Estimated by a model fitted to DFT

* hexagonal boron nitride, Nb_B–P_B pair: estimated HSE06 binding energy E_b (neutral defects, positive means attraction) 1.26 eV
* α-quartz SiO2 (space group P3221), Ca on Si's site next to a vacancy of Si: ML-estimated HSE06 binding energy E_b (Ca_Si′′ + V_Si^× ⇌ (Ca_Si–V_Si)′′, positive means attraction) 2.96 eV
* alpha-quartz GeO2 (space group P3121), B on Ge's site next to S on O's site: estimated HSE06 binding energy E_b (neutral defects, positive means attraction) 2.04 eV
* 4H-silicon carbide (space group P63mc), Sb_C–Sc_Si pair: estimated HSE06 (remark: shallow levels aren't counted) (0/1+) CTL above the VBM 0.79 eV
* wurtzite ZnO (space group P63mc), F on O's site next to Mn on Zn's site: ML-predicted HSE06 binding energy E_b (neutral defects, positive means attraction) 0.13 eV
* monoclinic zirconium dioxide, Hf_Zr–Li_i pair: ML-predicted HSE06 binding energy E_b (Hf_Zr^× + Li_i^• ⇌ (Hf_Zr–Li_i)^•, positive means attraction) 0.01 eV
* ZrSiO4 (space group I41/amd), Nb on Si's site next to Sb on Zr's site: estimated HSE06 binding energy E_b (Nb_Si^× + Sb_Zr′ ⇌ (Nb_Si–Sb_Zr)′, positive means attraction) 0.61 eV
* TiO2 (space group P42/mnm), W migration by the interstitial mechanism, rutile, charge +4: estimated r2SCAN migration barrier 1.75 eV
* zinc sulphide (space group F-43m), interstitial titanium diffusion, zinc-blende, charge state +2: ML-estimated HSE06 migration barrier 1.28 eV
* 2H-tungsten diselenide, Hf_W–Sb_W pair: ML-HSE06 (remark: shallow levels aren't counted) (3-/2-) CTL above the VBM 1 eV
* titanium mononitride (space group Fm-3m), V_Ti-mediated Li_Ti diffusion, rock-salt: ML-predicted r2SCAN migration barrier 3.08 eV
* diamond cubic silicon, tin on a lattice site adjacent to vanadium on a lattice site: surrogate HSE06 binding energy E_b (Sn_Si^× + vanadium_Si^× ⇌ (Sn_Si–vanadium_Si)^×, positive means attraction) 0.2 eV
* baddeleyite-type hafnia, As_Hf–Cu_i pair: ML-predicted HSE06 binding energy E_b (E_F at the CBM, positive means attraction) 0.86 eV
* cubic scandia, Sr_Sc–Ta_Sc pair: surrogate HSE06 (remark: shallow levels aren't counted) (1-/0) CTL below the CBM 0.73 eV
* 2H-tungsten disulphide (space group P63/mmc), Ca_W–N_S pair: estimated HSE06 binding energy E_b (Ca_W′′ + N_S′ ⇌ (Ca_W–N_S)′′′, positive means attraction) -0.73 eV
* monoclinic gallium(III) oxide, Br_O–C_Ga pair: ML-HSE06 binding energy E_b (E_F at midgap, positive means attraction) 0.46 eV
* beta-silicon nitride, P_N–Ti_Si pair: ML-predicted HSE06 binding energy E_b (E_F at midgap, positive means attraction) 0.15 eV
* bixbyite indium(III) oxide, N_O–P_In pair: ML-estimated HSE06 binding energy E_b (N_O^•••• + P_In^•• ⇌ (N_O–P_In)^••••••, positive means attraction) -0.78 eV
* cubic gallium antimonide, As_Ga–Ga_i pair: estimated HSE06 binding energy E_b (E_F at the VBM, positive means attraction) -0.23 eV
* w-aluminum nitride, B_Al–O_N pair: ML-estimated HSE06 (remark: shallow levels aren't counted) (1-/1+) CTL above the VBM 5.05 eV
* La2O3 (space group P-3m1), Ag migration by the interstitial mechanism, hexagonal, charge +2: ML-estimated r2SCAN migration barrier 0.81 eV
* 2H-MoS2 (space group P63/mmc), Al on Mo's site next to a vacancy of Mo: surrogate HSE06 binding energy E_b (Al_Mo′ + V_Mo′ ⇌ (Al_Mo–V_Mo)′′, positive means attraction) 0.88 eV
* IGZO (space group P2/m), Al_In–Li_In pair, compositionally ordered alloy: estimated HSE06 (remark: shallow levels aren't counted) (2-/1-) CTL above the VBM 1.21 eV
* α-gallium(III) nitride, Al_Ga–Re_Ga pair: ML-predicted HSE06 (remark: shallow levels aren't counted) (1-/0) CTL above the VBM 3 eV
* rhodium metal (space group Fm-3m), V_Rh-mediated La_Rh diffusion, fcc: estimated r2SCAN migration barrier 2.27 eV
* α-Al2O3 (space group R-3c), Fe on Al's site next to interstitial Co: ML-HSE06 (remark: shallow levels aren't counted) (2-/1-) CTL below the CBM 0.68 eV
* gallium(III) phosphide (space group F-43m), interstitial antimony diffusion, zinc-blende, charge state +1: ML-predicted r2SCAN migration barrier 0.95 eV
* HfZrO4 (space group Pc), In on Zr's site next to P on Zr's site, an ordered alloy: ML-estimated HSE06 binding energy E_b (In_Zr′ + P_Zr^• ⇌ (In_Zr–P_Zr)^×, positive means attraction) 0.42 eV
* zinc-blende InP (space group F-43m), La on In's site next to interstitial vanadium (V, which isn't a vacancy): ML-HSE06 binding energy E_b (E_F at the CBM, positive means attraction) 0.21 eV
* cassiterite (stannic oxide), V_Sn–Cl_i pair: ML-HSE06 binding energy E_b (E_F at the CBM, positive means attraction) 3.61 eV
* zinc-blende GaAs (space group F-43m), Al on Ga's site next to a vacancy of As: estimated HSE06 binding energy E_b (Al_Ga^× + V_As′ ⇌ (Al_Ga–V_As)′, positive means attraction) 0.11 eV
* hafnium orthosilicate (space group I41/amd), W_Si–H_i pair: ML-estimated HSE06 (remark: shallow levels aren't counted) (1-/0) CTL above the VBM 5.2 eV